Approximate values from a learned model for real and hypothetical materials

compound & space group & theory & elastic modulus (E) [GPa] \\
\hline
Hf$_9$Fe$_3$Cu$_{10}$Ag$_5$Se$_{10}$ & Amm2, orthorhombic & ML-DFT-r2SCAN & 106 \\